These calculated values have been blurred a little, so none is exact.

Approximate r2SCAN puts the ΔE_seg (bulk Si → interface) for Cu in an interfacial interstitial site of the Ge-on-Si(111) heterostructure (1.95·10¹⁴ at./cm²) (remark: another sort of site lies lower) at 0.02 eV.
The approximate r2SCAN prediction for the upper limit on E_mig for 3D diffusion of B migration by the interstitial mechanism in WSe2 (P63/mmc, bulk 2H, charge +1) is about 1.69 eV.
Q: What is the approximate r2SCAN upper limit on E_mig for 3D diffusion for interstitial gallium diffusion in zircon-type hafnium silicate (I41/amd, No. 141, triply positive)? A: 1.98 eV.
Within approximate HSE06 (VASP, on a learned potential's structure, coarse mesh), the GB segregation energy E_seg per defect for a Σ5(210) grain boundary in iridium with phosphorus segregated to interstitial site 1 comes to -2.8 eV.
